| Compound | Space group | Theory | Result |
|---|---|---|---|
| B2 Na1 Nb1 O6 | Cmc2_1, No. 36 | ML-DFT-r2SCAN | negative ratio of transverse to axial strain 0.279 |
| Gd3WO6Br3 | Pc | ML-DFT-r2SCAN | lattice vibrational free energy at 1000 K -314 meV/atom |